Rough figures, taken from calculations and perturbed at random

A defect pair of a substitutional P dopant and a substitutional C dopant in Ge (germanium) was studied in approximate HSE06 hybrid DFT, where its binding energy of the complex (energy released on pairing) for $\mathrm{C_{Ge}}$ (q = 0) + $\mathrm{P_{Ge}}$ (q = +1) → ($\mathrm{C_{Ge}}$–$\mathrm{P_{Ge}}$) (q = +1) equals -0.71 eV.
Within approximate HSE06 hybrid DFT, B on Si's site next to interstitial H in Si2N2O (space group Cmc21) (remark: B_Si–H_i(-2) is lower with its parts further apart) is found to have a (2−/0) defect level below the bottom of the conduction band of 0.96 eV.
Within approximate HSE06 hybrid DFT, a defect pair of the O vacancy and a Ge-for-Zr substitution in monoclinic zirconium dioxide is found to have a (2−/−) defect level above the top of the valence band of 4.28 eV.
A defect pair of a Li interstitial and a Hf-for-Si substitution in α-quartz silicon dioxide (space group P3$_{2}$21, no. 154) was studied in approximate HSE06 hybrid DFT, where its binding energy of the complex (energy released on pairing) for neutral defects equals 0.96 eV.
A defect pair of the As vacancy and a Si-for-Ga substitution in CuAu-type In$_{0.5}$Ga$_{0.5}$As (ordered alloy structure) was studied in approximate HSE06 hybrid DFT, where its binding energy of the complex (energy released on pairing) for E$_{F}$ at midgap equals -0.27 eV.
Within approximate HSE06 hybrid DFT, a defect pair of a C interstitial and a Ti-for-Si substitution in 4H-silicon carbide is found to have a binding energy of the complex (energy released on pairing) for $\mathrm{Ti_{Si}}$ (q = 0) + $\mathrm{C_{i}}$ (q = -1) → ($\mathrm{Ti_{Si}}$–$\mathrm{C_{i}}$) (q = -1) of 1.22 eV.
Within approximate HSE06 hybrid DFT, a defect pair of a Mg-for-Ga substitution and a Ge-for-Ga substitution in GaN (gallium(III) nitride) is found to have a binding energy of the complex (energy released on pairing) for E$_{F}$ at midgap of 0.64 eV.
A F-for-O substitution in ordered Hf$_{0.5}$Zr$_{0.5}$O$_{2}$ (space group Pc, no. 7) (ordered alloy structure) was studied in approximate HSE06 hybrid DFT, where its (−/0) defect level above the top of the valence band equals 5.39 eV.
Within approximate HSE06 hybrid DFT, a defect pair of a H interstitial and a C-for-Si substitution in β-silicon nitride (space group P6$_{3}$/m, no. 176) is found to have a (3−/−) defect level above the top of the valence band of 4.14 eV.
Within approximate HSE06 hybrid DFT, a defect pair of an O interstitial and a H interstitial in β-gallium(III) oxide (remark: the host may rearrange around H_i–O_i(0)) is found to have a binding energy of the complex (energy released on pairing) for neutral defects of 1.89 eV.
Within approximate HSE06 hybrid DFT, a defect pair of a Cu interstitial and a Mg-for-Al substitution in sapphire (aluminum oxide) (remark: Mg_Al–Cu_i(+2) can rearrange into a lower defect; Mg_Al–Cu_i can rearrange into a lower defect) is found to have a (+/2+) defect level above the top of the valence band of 1.82 eV.
Within approximate HSE06 hybrid DFT, a defect pair of a N-for-O substitution and an Al-for-Si substitution in HfSiO$_{4}$ (hafnium orthosilicate) (space group I4$_{1}$/amd, no. 141) (remark: Al_Si–N_O(+6) has rearranged away from the named sites; Al_Si–N_O(+6) may not be converged; N_O(+5) may not be converged; the host may rearrange around N_O(+5)) is found to have a binding energy of the complex (energy released on pairing) for E$_{F}$ at the VBM of 4.03 eV.
Within approximate r2SCAN meta-GGA, Al diffusing interstitially in GaSb (gallium antimonide) (+1 charge state) is found to have an E$_{mig}$ for 3D diffusion of 2.32 eV.
A defect pair of a Mo-for-In substitution and a Mg-for-In substitution in bixbyite indium(III) oxide (space group Ia$\bar{3}$, no. 206) was studied in approximate HSE06 hybrid DFT (remark: at or just beyond a band edge in HSE06), where its (0/+) defect level above the top of the valence band equals 2.93 eV.
Within approximate r2SCAN meta-GGA, Ga diffusing interstitially in bulk 2H-tungsten disulphide (space group P6$_{3}$/mmc, no. 194) (+1 charge state) (remark: r2SCAN's barrier changed by -0.15 eV from the smaller supercell to the larger, so it may not be converged in the cell's size) is found to have a ΔE$_{m}$ for migration in the (0 0 1) plane of 1.46 eV.
A defect pair of the O vacancy and an Al-for-Mg substitution in MgO (magnesia) was studied in approximate HSE06 hybrid DFT, where its binding energy of the complex (energy released on pairing) for $\mathrm{Al_{Mg}}$ (q = +1) + $\mathrm{V_{O}}$ (q = 0) → ($\mathrm{Al_{Mg}}$–$\mathrm{V_{O}}$) (q = +1) equals 0.24 eV.